# ML estimates for possibly hypothetical materials

| Formula | Functional | Shortest interfacial contact distance [angstrom] |
|---|---|---|
| Pm-3m PrHg(110) on P2/c InTaO4(110) | ML-r2SCAN+rVV10 | 2.32 |
| cubic ZnTe (110) covered by rhombohedral Bi2Te2S (0001), fit 2 | ML-r2SCAN+rVV10 | 3.69 |
| Fm-3m LiCl(100) on Pm-3m RbGeI3(100) | ML-r2SCAN+rVV10 | 3.09 |
| hexagonal CaAgAs (10-10) covered by trigonal Ta2N (10-10) | ML-r2SCAN+rVV10 | 2.39 |
| hexagonal Ti (0001) covered by orthorhombic CuSe2 (101) | ML-r2SCAN+rVV10 | 2.48 |
| cubic TiRu (110) covered by tetragonal TiH2 (101), fit 2 | ML-r2SCAN+rVV10 | 1.83 |
| cubic Ca4Al6O13 (100) covered by orthorhombic TiSi (001) | ML-r2SCAN+rVV10 | 1.87 |
| rhombohedral CuRhO2 (10-14) covered by hexagonal Hf (10-11), fit 2 | ML-r2SCAN+rVV10 | 1.97 |
| tetragonal ZrSiO4 (110) covered by cubic TbTe (100) | ML-r2SCAN+rVV10 | 2.25 |
| tetragonal Nb3Si2 (111) covered by cubic LaPt2 (111) | ML-r2SCAN+rVV10 | 2.40 |
| tetragonal MgSiAs2 (100) covered by hexagonal NbAu2 (11-20) | ML-r2SCAN+rVV10 | 2.40 |
| R-3m PtCoO2(0001) on Fd-3m Si(111) | ML-r2SCAN+rVV10 | 2.26 |
| trigonal Ta2C (01-11) covered by tetragonal SnO2 (101) | ML-r2SCAN+rVV10 | 1.95 |
| Pm-3n V3Sn(110) on F-43m BeS(110) | ML-r2SCAN+rVV10 | 2.25 |
| cubic NbO (100) covered by orthorhombic ZrSi (010) | ML-r2SCAN+rVV10 | 2.42 |
| orthorhombic Sr2Nb2O7 (010) covered by orthorhombic YScO3 (001) | ML-r2SCAN+rVV10 | 2.29 |